Estimates for ideal, clean interfaces

crystal & theory & remark & work of separation [J/m²] \\
\hline
interface between osmium (0001) and dititanium nitride (101) & ML-estimated r2SCAN+rVV10 & this method has passed no lab check, and failed one on pairs that react & 4.03 \\
cubic titanium nitride (100)/hexagonal tungsten mononitride (10-10) & ML-estimated r2SCAN+rVV10 & - & 2.59 \\
P63/mmc Cr2AlC(0001) on P63/mmc Pt2Si3(0001) & ML-estimated r2SCAN+rVV10 & - & 4.29 \\
Pnma PtGe(011) on Fm-3m PaN(111) & ML-estimated r2SCAN+rVV10 & - & 3.69 \\
orthorhombic LiC (101)/rhombohedral KTbS2 (10-11) & ML-estimated r2SCAN+rVV10 & - & 0.42 \\
cubic titanium nitride (100)/monoclinic Pt6Si5 (001) & ML-estimated r2SCAN+rVV10 & - & 1.85 \\
interface between Al3Sc (111) and lanthanum scandate (100) & ML-estimated r2SCAN+rVV10 & this method failed a lab check: a work of adhesion's change between two substrates & 1.32 \\
tetragonal iron platinum (100)/A15 Nb3Te (100) & ML-estimated r2SCAN+rVV10 & - & 4.45 \\